# Values estimated by a neural network for known or invented materials (not first-principles results)

crystal & space group & method & estimated energy gap [eV] \\
\hline
FrBaAlF6 & P-1, no. 2 & ML-HSE06 & 8.69 \\